Machine-learning estimates, not calculations

Task: estimate the ML-estimated DFT-HSE06 result for Sn on Hf's site next to interstitial H in HfO2 (Pca21).
Answer: binding energy (positive if they attract) (Sn_Hf(-2) + H_i(-1) → Sn_Hf–H_i(-3)) 0.32 eV